Approximate values: calculated results with some random noise added.

Modelling the YGa2/GaN(000-1) contact (remark: this method failed its lab check) with approximate r2SCAN with HSE06 band edges, one finds that the n-type SBH is about 0.27 eV.
With approximate r2SCAN (VASP, relaxed, k points: 4), the E_seg relative to the bulk for a-Ti0.50Si0.50/Si (contact sample 19, dopant: Se_Si, plane 1, site 1, NN: 4 Si) is about -1.37 eV.
For the n-type SBH of Zr5Te4 on SiGe(001) (remark: this method failed its lab check), approximate r2SCAN with HSE06 band edges yields about 0.2 eV.
Modelling the complex formed by a niobium substitutional on zirconium and a chlorine substitutional on oxygen in monoclinic zirconium oxide with approximate DFT-HSE06, one finds that the pairing energy for Fermi level at the conduction band minimum (positive if bound) is 0.6 eV.
The approximate DFT-r2SCAN functional places the E_seg (relative to bulk GaAs) for interfacial O occupying As or P lattice sites in the In0.5Ga0.5P/GaAs(001) heterostructure (1.56·10¹⁴ at./cm²) at -0.49 eV.
In the case of V_N-mediated P_N diffusion in titanium mononitride (TiN) (Fm-3m, rock-salt), the maximum E_saddle among steps that move the dopant from approximate DFT-r2SCAN is 3.4 eV.
This section concerns the complex formed by a zirconium substitutional on indium and a gallium substitutional on indium in bixbyite indium sesquioxide (Ia-3), whose pairing energy for Ga_In (q = 0) + Zr_In (q = +1) -> (Ga_In–Zr_In) (q = +1) (positive if bound) in approximate PBE0 is about 0.6 eV.
For the n-type SBH for the IrTe2/ZnO(000-1) contact (remark: this method failed its lab check), the approximate r2SCAN with HSE06 band edges value is about 1.04 eV.
